Al₄Mg₃AgLa₂ (space group P4̄m2, No. 115)
functional: ML-r²SCAN
interband imaginary permittivity ε″ at 5 eV: 5.86

Pd₂Co₃TlSe₈ (space group R3m, No. 160)
functional: ML-r²SCAN
interband imaginary permittivity ε″ at 5 eV: 5.43

Al₂NiNb₃B (space group Fd3̄m, No. 227)
functional: ML-r²SCAN
interband imaginary permittivity ε″ at 5 eV: 10.3

Sc4Al3N10 (space group I4/mmm)
functional: ML-r²SCAN
interband imaginary permittivity ε″ at 5 eV: 3.40

Mo₃Nb₄Ta (space group P4/mmm, No. 123)
functional: ML-r²SCAN
interband imaginary permittivity ε″ at 5 eV: 21.1

Al₃Sr₂Ge₂ (space group C2/m, No. 12)
functional: ML-r²SCAN
interband imaginary permittivity ε″ at 5 eV: 5.73

AuY₄Ge₈ (space group Pmm2, No. 25)
functional: ML-r²SCAN
interband imaginary permittivity ε″ at 5 eV: 8.6

HfAl3FeNi2Au3 (space group P4/nmm)
functional: ML-r²SCAN
interband imaginary permittivity ε″ at 5 eV: 7.83

InCu₂Mg₃Y₃ (space group P6̄2m, No. 189)
functional: ML-r²SCAN
interband imaginary permittivity ε″ at 5 eV: 5.63

Pd₃MgLa (space group Cmcm, No. 63)
functional: ML-r²SCAN
interband imaginary permittivity ε″ at 5 eV: 5.84

GaAg₄Pd₃Sr₂ (space group P4̄m2, No. 115)
functional: ML-r²SCAN
interband imaginary permittivity ε″ at 5 eV: 3.53

Rh₃Ag₉Cu₈Zr₄ (space group P4/mmm, No. 123)
functional: ML-r²SCAN
interband imaginary permittivity ε″ at 5 eV: 6.74

Sn₃GaCu₂Ba₂ (space group Cm, No. 8)
functional: ML-r²SCAN
interband imaginary permittivity ε″ at 5 eV: 6.28

BaPtBi3 (space group Pmn21)
functional: ML-r2SCAN+rVV10
interband imaginary permittivity ε″ at 5 eV: 6.89

Sn₆CuY₂ (space group Cmmm, No. 65)
functional: ML-r²SCAN
interband imaginary permittivity ε″ at 5 eV: 6.70

TeRh₆ (space group R3̄m, No. 166)
functional: ML-r²SCAN
interband imaginary permittivity ε″ at 5 eV: 5.86

ZnAgY₄ (space group P4/mmm, No. 123)
functional: ML-r²SCAN
interband imaginary permittivity ε″ at 5 eV: 4.70

Pt₃Rh₃Hf₂ (space group Pmmm, No. 47)
functional: ML-r²SCAN
interband imaginary permittivity ε″ at 5 eV: 11.2

Ni₇ScO₁₂ (space group Cmmm, No. 65)
functional: ML-r2SCAN+U
interband imaginary permittivity ε″ at 5 eV: 4.00

SrSi₂Bi₂ (space group P4/nmm, No. 129)
functional: ML-r2SCAN+rVV10
interband imaginary permittivity ε″ at 5 eV: 6.84

Pt₇InZn₁₀ (space group Amm2, No. 38)
functional: ML-r²SCAN
interband imaginary permittivity ε″ at 5 eV: 7.08

Hg₃Th (space group P6₃/mmc, No. 194)
functional: ML-r²SCAN
interband imaginary permittivity ε″ at 5 eV: 7.38

AuPdIrLi₃ (space group Pmm2, No. 25)
functional: ML-r²SCAN
interband imaginary permittivity ε″ at 5 eV: 4.66

Ir₄ScAg₂Ge₃ (space group P4̄m2, No. 115)
functional: ML-r²SCAN
interband imaginary permittivity ε″ at 5 eV: 9.4

Ba₅TlS₆ (space group C2/m, No. 12)
functional: ML-r²SCAN
interband imaginary permittivity ε″ at 5 eV: 4.48

Sc5Ru6Sn (space group Cmmm)
functional: ML-r²SCAN
interband imaginary permittivity ε″ at 5 eV: 13.1

ZnIr₃Ba₂As₄ (space group P4̄m2, No. 115)
functional: ML-r²SCAN
interband imaginary permittivity ε″ at 5 eV: 8.15

BaMg₃SiNi (space group P6/mmm, No. 191)
functional: ML-r²SCAN
interband imaginary permittivity ε″ at 5 eV: 4.22

CuFe₅W₂ (space group I4/mmm, No. 139)
functional: ML-r²SCAN
interband imaginary permittivity ε″ at 5 eV: 10.6

Co₃Cu₃S₈ (space group R3̄m, No. 166)
functional: ML-r²SCAN
interband imaginary permittivity ε″ at 5 eV: 4.54

AuRhCa₂ (space group P2₁/m, No. 11)
functional: ML-r²SCAN
interband imaginary permittivity ε″ at 5 eV: 4.05

Pd₅Zn₂Sb (space group Pbam, No. 55)
functional: ML-r²SCAN
interband imaginary permittivity ε″ at 5 eV: 6.35